Estimated by a model fitted to DFT

When Ca on Si's site next to Mg on Si's site in β-Si3N4 (P63/m) is calculated with ML-estimated hybrid DFT (HSE06), the E_bind (neutral pair from neutral constituents, positive if bound) is 1.92 eV.
When the fluorine-manganese pair (F_{i}–Mn_{i}) in alpha-aluminum oxide (R-3c, No. 167) is calculated with ML-predicted hybrid DFT (HSE06), the E_bind (F_{i}^× + Mn_{i}^••• → (F_{i}-Mn_{i})^•••, positive if bound) is 1.12 eV.
We ran surrogate hybrid DFT (HSE06) on the lanthanum-manganese pair (La_{Ga}–Mn_{Ga}) in gallium(III) nitride and found that its E_bind (Fermi level at the valence band maximum, positive if bound) is 0.18 eV.
When the copper-lithium pair (Cu_{i}–Li_{i}) in monoclinic hafnia is calculated with ML-predicted hybrid DFT (HSE06), the E_bind (Cu_{i}′ + Li_{i}^• → (Cu_{i}-Li_{i})^×, positive if bound) is 0.67 eV.
We ran ML-predicted hybrid DFT (HSE06) on the fluorine-indium pair (F_{C}–In_{Si}) in 4H-silicon carbide and found that its E_bind (F_{C}^••• + In_{Si}′ → (F_{C}-In_{Si})^••, positive if bound) is 2.62 eV.
When the titanium-vacancy pair (Ti_{In}–V_{P}) in indium(III) phosphide is calculated with ML-hybrid DFT (HSE06), the E_bind (Ti_{In}^× + V_{P}^• → (Ti_{In}-V_{P})^•, positive if bound) is 0.38 eV.
We ran ML-estimated hybrid DFT (HSE06) on Si on Ga's site next to interstitial Na in β-Ga2O3 (C2/m) and found that its E_bind (Fermi level at the conduction band minimum, positive if bound) is -0.39 eV.
We ran ML-predicted hybrid DFT (HSE06) on the aluminum-silicon pair (Al_{Zr}–Si_{Zr}) in HZO (Pc, No. 7) (an ordered alloy) and found that its E_bind (neutral pair from neutral constituents, positive if bound) is 0.71 eV.
We ran ML-estimated hybrid DFT (HSE06) on the copper-sodium pair (Cu_{i}–Na_{i}) in silicon and found that its E_bind (Cu_{i}^• + Na_{i}^• → (Cu_{i}-Na_{i})^••, positive if bound) is -0.23 eV.
When the magnesium-nitrogen pair (Mg_{Hf}–N_{i}) in zircon-type hafnium orthosilicate is calculated with surrogate hybrid DFT (HSE06), the E_bind (Mg_{Hf}′′ + N_{i}^•• → (Mg_{Hf}-N_{i})^×, positive if bound) is 2.95 eV.
We ran estimated hybrid DFT (HSE06) on C on N's site next to interstitial Ni in wurtzite AlN (P63mc) and found that its E_bind (Fermi level at the conduction band minimum, positive if bound) is 0.47 eV.
We ran ML-hybrid DFT (HSE06) on a germanium-vacancy complex (Ge_{C}–V_{C}) in carbon (Fd-3m, No. 227) and found that its E_bind (Ge_{C}^× + V_{C}^• → (Ge_{C}-V_{C})^•, positive if bound) is 5.86 eV.